Machine-learning estimates, not calculations

{"formula": "Pnnm Pd2B(010) on P63/mcm Sc5Si3(10-10)", "xc": "estimated r2SCAN+rVV10", "ideal work of separation [J/m²]": 3.7}